rhombohedral InF$_{3}$(10$\bar{1}$1)/cubic AlSb(110) stack
functional: ML-r²SCAN+rVV10
remark: this method failed a lab check
work of separation (WoS): 1.5 J/m^2

Cr16Ta15VO88 [R3m]
functional: ML-r²SCAN
effective hole mass: 11 m0

Rb2MnW3O12 [R-3m]
functional: ML-r²SCAN+U
ΔE$_{f}$: -2.2 eV/atom

potassium lithium scandium phosphide (KLi$_{2}$ScP$_{2}$) [P$\bar{3}$m1, trigonal]
functional: ML-r²SCAN+rVV10
bulk elastic modulus: 46 GPa

palladium indium telluride (PdInTe$_{4}$) [C2/m, monoclinic]
functional: ML-PBEsol + spin-orbit coupling
bulk resistivity at room temperature: 40 μΩ·cm

potassium americium niobium oxide (KAm$_{2}$NbO$_{6}$) [C2/m, monoclinic], neutral point defect $\mathrm{V_{O}}$, under oxygen-rich conditions
functional: ML-r²SCAN+U
E$_{form}$: 5.3 eV

barium yttrium tin antimonide (Ba$_{2}$Y$_{4}$SnSb$_{3}$) [P$\bar{4}$2m, tetragonal]
functional: ML-r²SCAN+rVV10
ΔE$_{f}$: -1.1 eV/atom

YScO$_{3}$/CaHfO$_{3}$ heterojunction on a (001) BiSc$_{0.75}$In$_{0.25}$O$_{3}$ substrate
functional: an ML model of a dielectric-dependent hybrid + spin-orbit coupling
remark: this method failed a lab check
band offset CBM(CaHfO$_{3}$) − CBM(YScO$_{3}$): -0.4 eV

face-centered cubic rhodium, dilute Ru impurity
functional: ML-r²SCAN
enthalpy of solution from the pure element: 0.1 eV

rhombohedral Bi$_{2}$Te$_{3}$(0001)/cubic BaSnO$_{3}$(110) stack
functional: ML-r²SCAN+rVV10
remark: this method failed a lab check
work of separation (WoS): 0.4 J/m^2

Pnma LaLuO3(001) on P63/mmc WSe2(0001), fit 2
functional: ML-r²SCAN+rVV10 with HSE06 band edges
band offset VBM(LaLuO$_{3}$) − VBM(WSe$_{2}$): -0.9 eV

Ti5Sn3 on c-BN(110)
functional: ML-r²SCAN with HSE06 band edges
remark: this method failed a lab check
Schottky barrier Φ$_{n}$: 3.1 eV

amorphous Ge20Si4Se76
functional: an ML model of a learned potential
density: 3.8 g/cm³

cubic RbF(100)/rhombohedral SnSb$_{2}$Te$_{4}$(0001), coincidence cell 2
functional: ML-r²SCAN+rVV10 with HSE06 band edges
band offset VBM(RbF) − VBM(SnSb$_{2}$Te$_{4}$): -3.0 eV

GeC [P-3m1], temperature: 300
functional: ML-r²SCAN
isotropic average of the lattice thermal conductivity tensor at room temperature without isotopic disorder (phonon Boltzmann equation, r2SCAN meta-GGA): 181 W/m·K

praseodymium cobalt oxide (Pr$_{3}$Co$_{5}$O$_{12}$) [P1, triclinic]
functional: ML-r²SCAN
remark: without LO-TO splitting
highest Γ-point phonon frequency: 653 cm⁻¹

scheelite-type sodium perrhenate
functional: ML-r²SCAN
static k value: 7

rhombohedral ZnGeO$_{3}$(0001)/tetragonal GeO$_{2}$(101) stack
functional: ML-r²SCAN+rVV10
remark: this method failed a lab check
work of separation (WoS): 0.7 J/m^2

3C-SiC(110) with a ZrGa$_{2}$ overlayer
functional: ML-r²SCAN with HSE06 band edges
remark: this method failed a lab check
Schottky barrier Φ$_{n}$: 0.6 eV

6H-SiC(000$\bar{1}$) with an IrSi overlayer
functional: ML-r²SCAN
interface energy: 1.6 J/m^2

crystalline HfMoC$_{2}$–a-HfO$_{2}$ interface
functional: ML-r²SCAN
remark: a learned potential made the glass; this method failed a lab check
effective work function (EWF): 4.1 eV

lead zinc scandium sulfide (PbZnSc$_{4}$S$_{8}$) [F$\bar{4}$3m, cubic]
functional: ML-r²SCAN, without spin-orbit coupling, over all directions
electron effective mass: 0.5 m0

Bi(0001) on Sr-ended SrHfO3(010) (orthorhombic perovskite structure)
functional: ML-r²SCAN+rVV10
remark: this method failed a lab check
interfacial cleavage energy: 0.4 J/m^2

Ba2GeSb2 [P21/c]
functional: ML-HSE
predicted band gap: 0.7 eV

CsAlTaO$_{3}$F$_{3}$ [Ima2, orthorhombic]
functional: ML-HSE
predicted band gap: 6.3 eV

barium zinc oxide (BaZn$_{3}$O$_{4}$) [I$\bar{4}$2m, tetragonal]
functional: ML-r²SCAN
effective hole mass: 1.8 m0

La2Ag3PbGa4 [P-4m2]
functional: ML-r²SCAN
bulk elastic modulus: 76 GPa

Sr3Mo on amorphous HfO2
functional: ML-r²SCAN
remark: a learned potential made the glass; this method failed a lab check
effective work function (EWF): 3.2 eV

bismuth gold indium oxide (BiAuIn$_{2}$O$_{6}$) [Ibca, orthorhombic]
functional: ML-r²SCAN+rVV10
predicted band gap: 1.4 eV

Cmcm YGe3(010) on I4/mmm Sr4As2O(001)
functional: ML-r²SCAN+rVV10 with HSE06 band edges
remark: this method failed a lab check
Schottky barrier Φ$_{n}$: 0.5 eV

Cu-Sn-Bi compound Cu$_{5}$SnBi [P4/mmm, tetragonal]
functional: ML-r²SCAN
ΔE$_{f}$: 0.1 eV/atom

yttrium vanadium sulfide (YVS) [P4/nmm, tetragonal]
functional: ML-HSE
predicted band gap: 0.0 eV